These notes report only estimates from a machine-learned model of what the named methods would give, not calculations or measurements. Some random noise has been added.

The surrogate HSE06 value of the pair binding energy (positive means attraction) for neutral defects for interstitial Li adjacent to a C dopant on a Ge site in zinc-blende Si0.5Ge0.5 (chemically ordered alloy) is about 0.34 eV.
For the trap binding energy (last interstitial only, all species neutral, positive if trapped) for the defect in α-germanium made by adding an interstitial Zn atom to a vacancy decorated with three B on adjacent substitutional sites, the surrogate HSE06 value is about 4.44 eV.
The surrogate HSE06 result for the total neutral-cluster binding energy of the dopant-decorated vacancy S3BeV in diamond cubic Si (Fd-3m) is 10.0 eV.
The E_bind for neutral defects (> 0 is attractive) that surrogate HSE06 assigns to the (Sc(Ge)–Sr(Si)) defect complex in zinc-blende SiGe (#216, an ordered alloy) is 2.7 eV.
Surrogate HSE06 | Ru_{i}-Nb_{i} in zinc-blende Si0.5Ge0.5 (F-43m, ordered alloy phase) | E_b (positive = bound) for neutral defects | 1.0 eV
Note on the GeV cluster in diamond cubic Si (Fd$\bar{3}$m, no. 227) with a single B interstitial attached: sequential binding energy (energy with which the preformed neutral cluster holds one further neutral interstitial) with surrogate HSE06 is 7.33 eV.
